Machine-learning estimates, not calculations

TbZn(111) (Pm-3m) with a Cu3Au(111) (Pm-3m) overlayer by ML-estimated r2SCAN+rVV10 => work of separation per unit area 3 J/m²
PtTe(0001) (R-3m) with a V3Sn(111) (Pm-3n) overlayer by ML-estimated r2SCAN+rVV10 => work of separation per unit area 2.5 J/m²
YCu5(10-10) (P6/mmm) with a ScSb(100) (Fm-3m) overlayer by ML-estimated r2SCAN+rVV10 => work of separation per unit area 1.7 J/m²
TaAs(001) (I41md) with a Mo(100) (Im-3m) overlayer by ML-estimated r2SCAN+rVV10 => work of separation per unit area 4.9 J/m²
Cu2WS4(001) (I-42m) with a CoGe(001) (C2/m) overlayer by ML-estimated r2SCAN+rVV10 (remark: this method failed a lab check: work of separation) => work of separation per unit area 1.4 J/m²
MoP(10-11) (P-6m2) with a ScAs(100) (Fm-3m) overlayer by ML-estimated r2SCAN+rVV10 => work of separation per unit area 2 J/m²
Hf3Si2(100) (P4/mbm) with a BaAg5(0001) (P6/mmm) overlayer by ML-estimated r2SCAN+rVV10 => work of separation per unit area 2.6 J/m²
Os(10-11) (P63/mmc) with a K(100) (Im-3m) overlayer by ML-estimated r2SCAN+rVV10 => work of separation per unit area 1.4 J/m²
P4/mbm Nb3Si2(110) on P4/mcc TaTe4(100) by ML-estimated r2SCAN+rVV10 => work of separation per unit area 2 J/m²
TiSi2(010) (Fddd) with a Mo2B(211) (I4/mcm) overlayer by ML-estimated r2SCAN+rVV10 => work of separation per unit area 4.1 J/m²
Pb2ZrTiO6(100) (I4mm) [perovskite (110)] with a WSe2(0001) (P63/mmc) overlayer by ML-estimated r2SCAN+rVV10 => work of separation per unit area 0.4 J/m²
Ba2ZrO4(001) (I4/mmm) with a CuAlTe2(001) (I-42d) overlayer by ML-estimated r2SCAN+rVV10 => work of separation per unit area 0.5 J/m²
BaAg5(10-10) (P6/mmm) with a Cu(111) (Fm-3m) overlayer by ML-estimated r2SCAN+rVV10 => work of separation per unit area 2.2 J/m²
Ta3Al2C(100) (P4132) with a Ta2Se(001) (P4/nmm) overlayer by ML-estimated r2SCAN+rVV10 => work of separation per unit area 1.4 J/m²
Bi4Se3(0001) (R-3m) with a Nb3Pt(100) (Pm-3n) overlayer by ML-estimated r2SCAN+rVV10 => work of separation per unit area 2.7 J/m²
AlInN2(010) (Pmc21) [wurtzite (10-10)] with a FeSe2(010) (Pnnm) overlayer by ML-estimated r2SCAN+rVV10 => work of separation per unit area 0.8 J/m²
P63/mmc C(0001) on P63/mmc Zr(10-11) by ML-estimated r2SCAN+rVV10 => work of separation per unit area 1.8 J/m²
Ca4P2O(001) (I4/mmm) with a Ta(100) (Im-3m) overlayer by ML-estimated r2SCAN+rVV10 (remark: this method failed a lab check: work of separation) => work of separation per unit area 1.3 J/m²
YSi(001) (Cmcm) with a LaMg3(100) (Fm-3m) overlayer by ML-estimated r2SCAN+rVV10 => work of separation per unit area 1.9 J/m²
Ni(111) (Fm-3m) with an Y2BiO2(001) (I4/mmm) overlayer by ML-estimated r2SCAN+rVV10 => work of separation per unit area 2.9 J/m²
Ba2PbO4(110) (I4/mmm) with a Rh2P(110) (Fm-3m) overlayer by ML-estimated r2SCAN+rVV10 (remark: this method failed a lab check: work of separation) => work of separation per unit area 1.5 J/m²
AlGaN2(010) (Pmc21) [wurtzite (10-10)] with a CaSnO3(01-12) (R-3) overlayer by ML-estimated r2SCAN+rVV10 => work of separation per unit area 1.3 J/m²
K(111) (Im-3m) with a TiRe(110) (Pm-3m) overlayer by ML-estimated r2SCAN+rVV10 => work of separation per unit area 1.2 J/m²
TaBO4(110) (I41/amd) with a ZnSiO3(100) (C2/c) overlayer by ML-estimated r2SCAN+rVV10 => work of separation per unit area 1.2 J/m²
Ga(001) (Cmce) with a MnPd(110) (P4/mmm) overlayer by ML-estimated r2SCAN+rVV10 => work of separation per unit area 2.6 J/m²
Mo2GaC(0001) (P63/mmc) with a ThTe(111) (Pm-3m) overlayer by ML-estimated r2SCAN+rVV10 => work of separation per unit area 3.2 J/m²
Li3Sb(111) (Fm-3m) with a ZnSe(111)A (F-43m) overlayer by ML-estimated r2SCAN+rVV10 => work of separation per unit area 0.9 J/m²
Pt(001) on VC(001) (rock salt structure) by ML-estimated r2SCAN+rVV10 (remark: this method has passed no lab check, and failed one on pairs that react) => interface separation energy 3.2 J/m²
Fm-3m Cu(100) on P-421m BaSe3(100) by ML-estimated r2SCAN+rVV10 (remark: this method failed a lab check: work of separation) => work of separation per unit area 1.9 J/m²
I-42m V3S(100) on I4/mmm CaO2(001) by ML-estimated r2SCAN+rVV10 (remark: this method failed a lab check: work of separation) => work of separation per unit area 6.7 J/m²
P42/mnm CoGa3(001) on P4/mmm TiAlN2(001) [rock salt (100)] by ML-estimated r2SCAN+rVV10 => work of separation per unit area 2.4 J/m²
YP(100) (Fm-3m) with a ScPd3(111) (Pm-3m) overlayer by ML-estimated r2SCAN+rVV10 => work of separation per unit area 2.1 J/m²